Surrogate-model predictions

Formula  Case  Theory  Binding energy of the -1 complex [eV]
bixbyite In2O3  N-on-O substitution next to Y at a site normally held by In  ML-predicted HSE06  -0.32